Surrogate-model predictions

[ML-HSE06] β-Si3N4, As_Si-S_N pair (remark: shallow levels aren't counted): transition level above valence band (-2/-4) = 5.64 eV